Machine-learning estimates for known or invented materials:

Compound & Space group & Method & Predicted VBM–CBM gap [eV] \\
\hline
BaSrMg4Sn4O14 & Cmc21 & ML-r2SCAN & 3.06 \\